{"formula": "In2PtPd3La2", "sg": "No. 156", "xc": "ML-r²SCAN", "predicted band gap [eV]": 0.00}
{"formula": "In5MnSc", "sg": "No. 123", "xc": "ML-r²SCAN", "predicted band gap [eV]": 0.00}